Surrogate-model predictions

Within ML-predicted HSE06 hybrid DFT, a potassium dopant on a zinc site complexed with interstitial manganese in ZnSe (zinc(II) selenide) is found to have a pairing energy for K_Zn⁻¹ + Mn_i⁺³ -> (K_Zn-Mn_i)⁺² (isolated defects minus complex) of 1.46 eV. Within ML-estimated HSE06 hybrid DFT, the complex formed by zirconium substituting for titanium and germanium substituting for titanium (Zr_Ti–Ge_Ti) in rutile (titanium(IV) oxide) is found to have a pairing energy for Ge_Ti⁰ + Zr_Ti⁰ -> (Ge_Ti-Zr_Ti)⁰ (isolated defects minus complex) of -0.08 eV. C on S's site next to Mg on Zn's site in zinc-blende ZnS (F-43m) was studied in ML-HSE06 hybrid DFT, where its pairing energy for C_S⁻¹ + Mg_Zn⁰ -> (C_S-Mg_Zn)⁻¹ (isolated defects minus complex) equals 0.27 eV. The complex formed by the nitrogen self-interstitial and interstitial chlorine (N_i–Cl_i) in c-boron nitride was studied in estimated HSE06 hybrid DFT, where its pairing energy for Cl_i⁺¹ + N_i⁺¹ -> (Cl_i-N_i)⁺² (isolated defects minus complex) equals 0.74 eV. Within surrogate HSE06 hybrid DFT, interstitial Cu next to interstitial Mn in diamond-cubic Ge (Fd-3m) is found to have a pairing energy for neutral pair from neutral constituents (isolated defects minus complex) of 0.48 eV. Within ML-HSE06 hybrid DFT, the complex formed by silicon substituting for hafnium and molybdenum substituting for hafnium (Si_Hf–Mo_Hf) in monoclinic hafnium(IV) oxide is found to have a pairing energy for n-type limit, E_F = E_c (isolated defects minus complex) of -0.6 eV. Be on In's site next to Ca on In's site in bixbyite In2O3 (Ia-3) was studied in ML-estimated HSE06 hybrid DFT, where its pairing energy for Be_In⁺¹ + Ca_In⁺¹ -> (Be_In-Ca_In)⁺² (isolated defects minus complex) equals 1.06 eV. Within ML-HSE06 hybrid DFT, the complex formed by interstitial chlorine and tin substituting for aluminum (Cl_i–Sn_Al) in wurtzite aluminium nitride is found to have a pairing energy for neutral pair from neutral constituents (isolated defects minus complex) of 2.35 eV. Within surrogate HSE06 hybrid DFT, the complex formed by phosphorus substituting for silicon and sodium substituting for silicon (P_Si–Na_Si) in alpha-quartz silicon(IV) oxide (P3_221, no. 154) is found to have a pairing energy for Na_Si⁻³ + P_Si⁺¹ -> (Na_Si-P_Si)⁻² (isolated defects minus complex) of 3.26 eV. Within estimated HSE06 hybrid DFT, the complex formed by magnesium substituting for germanium and arsenic substituting for germanium (Mg_Ge–As_Ge) in alpha-quartz germanium(IV) oxide (P3_121, no. 152) is found to have a pairing energy for As_Ge⁺¹ + Mg_Ge⁺¹ -> (As_Ge-Mg_Ge)⁺² (isolated defects minus complex) of 0.31 eV. Within estimated HSE06 hybrid DFT, the complex formed by iron substituting for gallium and arsenic substituting for gallium (Fe_Ga–As_Ga) in wurtzite gallium mononitride (P6_3mc, no. 186) is found to have a pairing energy for n-type limit, E_F = E_c (isolated defects minus complex) of 0.28 eV. Within surrogate HSE06 hybrid DFT, the complex formed by phosphorus substituting for oxygen and arsenic substituting for oxygen (P_O–As_O) in romarchite (tin(II) oxide) is found to have a pairing energy for As_O⁻¹ + P_O⁻¹ + h⁺ -> (As_O-P_O)⁻¹ (isolated defects minus complex) of 0.37 eV. Within surrogate HSE06 hybrid DFT, the complex formed by silicon substituting for oxygen and aluminum substituting for strontium (Si_O–Al_Sr) in antiferrodistortive strontium titanium trioxide is found to have a pairing energy for Al_Sr⁺¹ + Si_O⁺⁴ -> (Al_Sr-Si_O)⁺⁵ (isolated defects minus complex) of 1.31 eV. The complex formed by zinc substituting for beryllium and sulfur substituting for oxygen (Zn_Be–S_O) in wurtzite beryllium monoxide was studied in ML-predicted HSE06 hybrid DFT, where its pairing energy for S_O⁺¹ + Zn_Be⁺¹ -> (S_O-Zn_Be)⁺² (isolated defects minus complex) equals 0.7 eV. Within ML-HSE06 hybrid DFT, the complex formed by rhenium substituting for cadmium and fluorine substituting for tellurium (Re_Cd–F_Te) in cubic cadmium(II) telluride is found to have a pairing energy for F_Te⁺¹ + Re_Cd⁰ + e⁻ -> (F_Te-Re_Cd)⁰ (isolated defects minus complex) of 0.68 eV. Within ML-predicted HSE06 hybrid DFT, Ge on C's site next to interstitial O in C (Fd-3m) is found to have a pairing energy for p-type limit, E_F = E_v (isolated defects minus complex) of 0.27 eV.